hexagonal LiPdSn [No. 194]
functional: ML-r2SCAN meta-GGA
shear modulus of elasticity: 27.4 GPa

monoclinic Ca2Mg3Si4 [No. 12]
functional: ML-r2SCAN meta-GGA
shear modulus of elasticity: 37.5 GPa

monoclinic C6H9ClN2O2 [No. 15]
functional: ML-r2SCAN+rVV10
shear modulus of elasticity: 6.6 GPa

MgCdZn2As4 [P21]
functional: ML-r2SCAN meta-GGA
shear modulus of elasticity: 32.6 GPa